Estimated by a model fitted to DFT

ML-estimated r²SCAN+rVV10 run on HfSe3(001) (P21/m) deposited on XeF2(101) (I4/mmm) finished: work of separation = 0.19 J/m2
ML-estimated r²SCAN+rVV10 run on La(111)/ilmenite-structured MgTiO3(10−14) stack (remark: this method failed a lab check: a work of adhesion's change between two substrates) finished: work of separation = 1.5 J/m2
ML-estimated r²SCAN+rVV10 run on Sn(100) (I41/amd) deposited on Cu6Sn5(110) (C2/c) finished: work of separation = 1.37 J/m2
ML-estimated r²SCAN+rVV10 run on TiTc(111) (Pm-3m) deposited on WO3(001) (P4/nmm) (remark: this method failed a lab check: work of separation) finished: work of separation = 3.03 J/m2
ML-estimated r²SCAN+rVV10 run on Co2B(101) (I4/mcm) deposited on Rh(110) (Fm-3m) finished: work of separation = 4.39 J/m2
ML-estimated r²SCAN+rVV10 run on Fm-3m Li2S(110) on P41212 SiO2(100) finished: work of separation = 2.05 J/m2
ML-estimated r²SCAN+rVV10 run on Ca(111)/Sr-ended orthorhombic perovskite-structured SrSnO3(010) stack (remark: this method failed a lab check: a work of adhesion's change between two substrates) finished: work of separation = 1.22 J/m2
ML-estimated r²SCAN+rVV10 run on PbTe(110) (Fm-3m) deposited on NaCl(100) (Fm-3m) finished: work of separation = 0.28 J/m2
ML-estimated r²SCAN+rVV10 run on Zr2Ni(110) (I4/mcm) deposited on C(0001) (P63/mmc) finished: work of separation = 1.45 J/m2
ML-estimated r²SCAN+rVV10 run on FeRh(100) (Pm-3m) deposited on ScNiBi(110) (F-43m) (remark: this method failed a lab check: work of separation) finished: work of separation = 2.59 J/m2
ML-estimated r²SCAN+rVV10 run on Co2Al9(001) (P21/c) deposited on PtAs2(100) (Pa-3) (remark: this method failed a lab check: work of separation) finished: work of separation = 2.33 J/m2
ML-estimated r²SCAN+rVV10 run on Fm-3m Pt(110) on P4/nmm PrOCl(001) (remark: this method failed a lab check: work of separation) finished: work of separation = 0.89 J/m2
ML-estimated r²SCAN+rVV10 run on RuAl(110) (Pm-3m) deposited on Ti4O5(101) (I4/m) finished: work of separation = 4.21 J/m2
ML-estimated r²SCAN+rVV10 run on Au(001)/Si-ended 312 MAX-structured Ti3SiC2(0001) stack (remark: this method has passed no lab check, and failed one on pairs that react) finished: work of separation = 2.68 J/m2
ML-estimated r²SCAN+rVV10 run on FeRh(110) (Pm-3m) deposited on Cu(111) (Fm-3m) finished: work of separation = 3.63 J/m2
ML-estimated r²SCAN+rVV10 run on Ge(100) (Fd-3m) deposited on FeP2(101) (Pnnm) finished: work of separation = 2.17 J/m2
ML-estimated r²SCAN+rVV10 run on Fm-3m Au(111) on Fm-3m SrF2(110) (remark: this method failed a lab check: work of separation) finished: work of separation = 0.46 J/m2
ML-estimated r²SCAN+rVV10 run on CuPd(110)/TiSi2(010) (C54 type) stack (remark: this method has passed no lab check, and failed one on pairs that react) finished: work of separation = 3.65 J/m2
ML-estimated r²SCAN+rVV10 run on Sc(0001)/rock salt-structured TiC(110) stack (remark: this method has passed no lab check, and failed one on pairs that react) finished: work of separation = 4.68 J/m2
ML-estimated r²SCAN+rVV10 run on PdGa(111) (P213) deposited on Cu(111) (Fm-3m) finished: work of separation = 2.83 J/m2
ML-estimated r²SCAN+rVV10 run on TiAl(101)/CuAl2-structured Ni2B(101) stack (remark: this method has passed no lab check, and failed one on pairs that react) finished: work of separation = 4.54 J/m2
ML-estimated r²SCAN+rVV10 run on AlB2(10-11) (P6/mmm) deposited on NiS(11-20) (R3m) finished: work of separation = 1.98 J/m2
ML-estimated r²SCAN+rVV10 run on Fd-3m TiW(110) [bcc (110)] on Fm-3m TaN(100) finished: work of separation = 3.5 J/m2
ML-estimated r²SCAN+rVV10 run on LaCd(110) (Pm-3m) deposited on Cu3VSe4(110) (P-43m) (remark: this method failed a lab check: work of separation) finished: work of separation = 1.61 J/m2